Predictions of a model fitted to DFT for possibly hypothetical materials (not first-principles results).

## Zn3MoO6 in R-3, (11-20) surface, from the bulk band edges
ML-HSE06 results
E_vac − E_VBM: 7.4 eV

## (001)-oriented CaO₈P₂Ru surface in C2/m, monoclinic, from the bulk band edges
ML-r²SCAN results
E_vac − E_VBM: 4.0 eV

## (001)-oriented AlGaS₄Sr surface in Fddd, orthorhombic, from the bulk band edges
ML-HSE06 results
E_vac − E_VBM: 5.1 eV

## LiCl in Fm-3m, (100) surface, from the bulk band edges
ML-r²SCAN results
E_vac − E_VBM: 7.5 eV

## (001)-oriented AlCuO₂ surface in P4̄m2, tetragonal, from the bulk band edges
ML-HSE06 results
E_vac − E_VBM: 5.4 eV

## (010)-oriented Ca₃Hf₂O₇ surface in Cmcm, orthorhombic, from the bulk band edges
ML-r²SCAN results
E_vac − E_VBM: 5.0 eV

## (230)-oriented Ag₂LiS₃SbSe surface in Pc, monoclinic, from the bulk band edges
ML-r²SCAN results
E_vac − E_VBM: 5.9 eV

## (010)-oriented Bi₃O₂ScSe₆ surface in Pm, monoclinic, from the bulk band edges
ML-r²SCAN results
E_vac − E_VBM: 5.3 eV

## (001)-oriented DyKO₂ surface in P2₁/m, monoclinic, from the bulk band edges
ML-HSE06 results
remark: 4f levels left out
E_vac − E_VBM: 3.1 eV

## (011)-oriented C₄H₁₂N₂O₁₀Nb₂V₂ surface in P2₁/c, monoclinic, from the bulk band edges
ML-r²SCAN+U+rVV10 results
E_vac − E_VBM: 6.1 eV

## (110)-oriented AsSb₃Te₆ surface in P2₁/m, monoclinic, from the bulk band edges
ML-HSE06 results
E_vac − E_VBM: 4.8 eV

## Ba3Al2P4 in C2/c, (110) surface, from the bulk band edges
ML-r²SCAN results
E_vac − E_VBM: 3.3 eV

## (111̄)-oriented InS₂Y surface in C2/m, monoclinic, from the bulk band edges
ML-HSE06 results
E_vac − E_VBM: 4.8 eV

## (001)-oriented GaH₄Rb surface in Cmcm, orthorhombic, from the bulk band edges
ML-HSE06 results
E_vac − E_VBM: 6.9 eV

## C5H6O6U in P21/c, (011) surface, from the bulk band edges
ML-HSE06 results
E_vac − E_VBM: 8.6 eV

## GeLuO3 in Pnma, (010) surface, from the bulk band edges
ML-HSE06 results
E_vac − E_VBM: 6.2 eV

## (101̄0)-oriented Be₅CaP₄ surface in P6₃mc, hexagonal, from the bulk band edges
ML-r²SCAN+rVV10 results
E_vac − E_VBM: 4.1 eV

## Sc2Ti2O7 in Amm2, (110) surface, from the bulk band edges
ML-HSE06 results
E_vac − E_VBM: 7.7 eV

## (111̄)-oriented Ca₃Cs₃Cu₃H₁₃P surface in C2/c, monoclinic, from the bulk band edges
ML-r²SCAN results
E_vac − E_VBM: 3.3 eV

## (213̄0)-oriented AsNa₃ surface in P6₃cm, hexagonal, from the bulk band edges
ML-r²SCAN+rVV10 results
E_vac − E_VBM: 2.8 eV

## (110)-oriented O₇Rb₂Zn₆ surface in Pnnm, orthorhombic, from the bulk band edges
ML-r²SCAN results
E_vac − E_VBM: 4.4 eV

## (101)-oriented Ba₃InSb₃ surface in Pnma, orthorhombic, from the bulk band edges
ML-HSE06 results
E_vac − E_VBM: 2.9 eV

## (101)-oriented BeH₂O₆SiTi surface in I4₁/a, tetragonal, from the bulk band edges
ML-HSE06 results
E_vac − E_VBM: 8.7 eV

## (102)-oriented defect chalcopyrite In₂Se₄Zn surface, from the bulk band edges
ML-r²SCAN+rVV10 results
E_vac − E_VBM: 6.3 eV